formula & method & remark & work of separation [J/m^2] \\
\hline
Fm-3m LiF(100) on P42/m La2Pd2O5(110) & ML-r²SCAN+rVV10 & this method failed a lab check & 0.63 \\